Estimates, from a fitted model

Columns: ML-estimated atomic volume Ω [Å³]; ML-estimated Debye temperature Θ_D [K]; ML-estimated bulk modulus B [GPa]
Gd2H3As3O10 = 12.8 328 63
Sb2Te3Ba15N15 = 25 202 45.5
KSbSi2S6 (space group P21) = 24 228 20.2
RhF2 = 12.5 310 118
La7In3Se3O24 = 14.0 374 123
BaLaGe2Se6 = 28 201 37.4
DyFeB5O10 = 9.2 683 173
PrNiTe = 23 214 66